{"compound": "FePt(001) [P4/mmm] grown on Te(10-10) [P3_121]", "method": "ML-r2SCAN+rVV10", "shortest distance across [Å]": 2.60}
{"compound": "BaAg5(10-10) [P6/mmm] grown on Ti2GaN(0001) [P6_3/mmc]", "method": "ML-r2SCAN+rVV10", "shortest distance across [Å]": 2.62}
{"compound": "W(110) [Im-3m] grown on Rb2SnCl6(110) [Fm-3m]", "method": "ML-r2SCAN+rVV10", "shortest distance across [Å]": 2.46}
{"compound": "F-43m BeSe(100) on I-42d CuInS2(101)", "method": "ML-r2SCAN+rVV10", "shortest distance across [Å]": 1.98}
{"compound": "AlInP2(100) [P-4m2] [zincblende (110)] grown on Si3N4(0001) [P6_3/m]", "method": "ML-r2SCAN+rVV10", "shortest distance across [Å]": 1.82}
{"compound": "Fm-3m ZrN(100) on Ibam Ti6Ge5(010)", "method": "ML-r2SCAN+rVV10", "shortest distance across [Å]": 2.12}
{"compound": "W(110) [Im-3m] grown on SnWO4(010) [Pnna]", "method": "ML-r2SCAN+rVV10", "shortest distance across [Å]": 2.22}
{"compound": "Sr3SnO(110) [Pm-3m] grown on Ca2Ta2O7(100) [Fd-3m]", "method": "ML-r2SCAN+rVV10", "shortest distance across [Å]": 2.27}
{"compound": "Ge2Sb2Te5(0001) [P-3m1] grown on NdSb(100) [Fm-3m]", "method": "ML-r2SCAN+rVV10", "shortest distance across [Å]": 3.36}
{"compound": "I4/mcm TiSb2(101) on Fd-3m Ge(110), fit 2", "method": "ML-r2SCAN+rVV10", "shortest distance across [Å]": 2.55}
{"compound": "PtGeSe(010) [Pca2_1] grown on GeO2(100) [P4_2/mnm]", "method": "ML-r2SCAN+rVV10", "shortest distance across [Å]": 2.66}
{"compound": "C2/c LaNbO4(22-1) on Cmcm TiSi2(021), fit 3", "method": "ML-r2SCAN+rVV10", "shortest distance across [Å]": 1.68}
{"compound": "Tl(0001) [P6_3/mmc] grown on TiGa3(001) [I4/mmm]", "method": "ML-r2SCAN+rVV10", "shortest distance across [Å]": 2.89}
{"compound": "P63/mmc MoS2(0001) on Pm-3m ScPd3(111)", "method": "ML-r2SCAN+rVV10", "shortest distance across [Å]": 2.37}
{"compound": "IrGe4(10-10) [P3_121] grown on SrMg2Bi2(0001) [P-3m1]", "method": "ML-r2SCAN+rVV10", "shortest distance across [Å]": 2.64}
{"compound": "PbTi3O7(001) [P2_1/m] grown on CaGa4O7(100) [C2/c]", "method": "ML-r2SCAN+rVV10", "shortest distance across [Å]": 1.83}